Machine-learning estimates, not calculations

Calculations on a nearest-neighbor pair of a Mg_Zr substitution and a B_Zr substitution in m-ZrO2 with estimated HSE06 (remark: shallow levels aren't counted) yield a +1/0 level relative to the VBM of 0.83 eV. With surrogate HSE06, we obtain for the C_Al-Si_Al complex in rhombohedral perovskite LaAlO3 (remark: shallow levels aren't counted) a transition level above valence band (-1/-2) of 5.25 eV. With estimated HSE06, we obtain for an interstitial O atom next to substitutional P on the O site in α-Al2O3 (remark: shallow levels aren't counted) a distance of the +3/+2 level below the conduction band of 5.89 eV. With surrogate HSE06, we obtain for a complex of a Cl_As substitution and a Si_Ga substitution in zinc-blende GaAs [F-43m] a binding energy at E_F = the conduction band's bottom of 0.59 eV. Calculations on Lu on Ca's site next to Y on Ca's site in fluorite CaF2 with estimated HSE06 yield a neutral binding energy of 1.06 eV. With ML-estimated HSE06, we obtain for the 1NN complex of one F atom in an interstitial position with Mg substituting for Sc in bixbyite Sc2O3 (remark: shallow levels aren't counted) a thermodynamic charge transition level (-1/-2) from the valence band of 1.68 eV. Calculations on substitutional Ga on the Zr site in the first coordination shell of the Re_Zr substitutional defect in HfZrO4 [Pc] (an ordered alloy) with ML-HSE06 yield a binding energy of the +3 complex of 0.32 eV. With ML-HSE06, we obtain for P substituting for Ga immediately neighbouring a single Mo atom replacing Ga in β-Ga2O3 [C2/m] (remark: shallow levels aren't counted) a transition level above valence band (+4/+3) of 1.46 eV.